Approximate values from a learned model for possibly hypothetical materials

Crystal, Space group, Case, Method, Remark, Result
ZnMn2GeO6, R3, at 300 K, ML-r2SCAN+U, -, volumetric heat capacity at constant volume 3.1 MJ/(m³ K)
VNiGe, Pnma, -, ML-r²SCAN, -, lattice vibrational free energy at 600 K -115 meV/atom
YAgS₂, P4̄2₁m, "Sb dopant on a S site, in the growth that favours it most", ML-r2SCAN+rVV10 with HSE06 band edges, further charges may be stable, energy of formation for net charge -1 with the electron chemical potential at the VBM 3.3 eV
YPt₄Zn₂Al, R3̄m, -, ML-r²SCAN, -, Im ε_inter at ħω = 0.5 eV 71
P63/mmc Co(10-10) on P-4m2 Si3Ge(112) [diamond structure (110)], -, -, ML-r2SCAN+rVV10, -, dipole potential step across the interface 0.0 eV
Cu₂ZnCl₄, I4̄2m, -, ML-r²SCAN, -, phonon cut-off frequency ν_max 300 1/cm
Rb₂TlPO₄, P2₁/m, -, ML-r2SCAN+rVV10 shifted to the HSE06 gap, -, static index of refraction (electronic only) 1.7
Y₂Ni₃Zn₂, R3̄m, -, ML-r²SCAN, -, Im ε_inter at ħω = 1 eV 34
Li3GdSb2, P-3m1, (01-11) surface, ML-r²SCAN, -, tensile surface stress τ averaged over in-plane directions 0.4 N/m
V₄SiAl₂P, P6̄m2, -, ML-r²SCAN, -, elastic modulus c11 246 GPa
C₁₈H₁₂N₂O₄Nd, P1̄, -, ML-r2SCAN+rVV10 shifted to the HSE06 gap, -, static electronic birefringence 0.4
FeRu4Sn, C2/c, -, ML-r²SCAN, -, absorption cross section per unit volume of a small sphere in water from 400 to 700 nm 8.6 μm²/μm³